Properties predicted by machine learning for materials that may not exist (not first-principles results)

At the ML model of the study of adsorption in HSE06 (starting from r2SCAN+rVV10's structures) level, the (0001) surface of Zr6Fe16Si7 in P3 shows an adsorption energy of O by HSE06 of -1.89 eV.

According to ML-r2SCAN+rVV10, Hf(0001)/ML MoSi2N4 has a unrelaxed work of separation of 0.38 J/m².

According to ML-r2SCAN meta-GGA, melt-quenched amorphous Co0.71Hf0.24Mo0.05 (remark: a learned potential made the glass; the modulus is about 15% above a fully relaxed glass's) has a Young's modulus of 141 GPa.

At the ML-r2SCAN meta-GGA level, As2C2NbV3 in P3m1 shows an estimated band gap of 0.00 eV.

According to ML-r2SCAN+rVV10, Ag16Hg8Mg7S24Se8V in Cm has a shear modulus of 10.7 GPa.

At the ML-r2SCAN meta-GGA level, F9Ga2Tl in P321 shows an estimated band gap of 3.73 eV.

At the ML-r2SCAN meta-GGA level, GaNb4Pd(102) in P4/mmm shows a work function of 4.27 eV.

According to ML-r2SCAN+rVV10, a-AlCaLaON (21.6 at.% Al, 11.6 at.% Ca, 9.9 at.% La, 52.9 at.% O and 4 at.% N) (remark: a learned potential made the glass) has a density of 3.96 g/cm³.

At the ML model of a dielectric-dependent hybrid + SOC level, the junction between β-(AlxGa1−x)2O3 (x = 0.75) and β-AlInxGa1−xO3 (x = 0.5), (−201) orientation, at the in-plane lattice constant of β-Al1.25Ga0.75O3 (remark: this method failed a lab check) shows a hole barrier from the first layer into the second of -0.71 eV.

At the ML-r2SCAN meta-GGA level, Ba2EuO6Pt in Fm-3m shows a bulk modulus of 138 GPa.

At the ML-r2SCAN meta-GGA level, Ca7MgSb16Zn16(001) in C2/m shows an ionization potential of 4.48 eV.

According to ML-r2SCAN meta-GGA, crystalline Zr3MoC4 on amorphous HfO2 with 7 O/nm² between them (remark: a learned potential made the glass; this method failed a lab check) has an effective work function of 3.89 eV.